alpha-Ta, dilute Al impurity by ML-DFT-r2SCAN → impurity solution energy relative to its pure element -0.41 eV